| Formula | Symmetry | Functional | Remark | Predicted Eg [eV] |
|---|---|---|---|---|
| AuWPdTcIn4 | P4/mmm | ML-DFT-r2SCAN | - | 0.00 |
| GdPb2SbO6 | C2/m | ML-DFT-r2SCAN | - | 2.78 |
| In3Sc2Er3 | P-62m | ML-DFT-r2SCAN | 4f levels left out | 0.00 |
| BaCoAl6 | P4/mmm | ML-DFT-r2SCAN | - | 0.00 |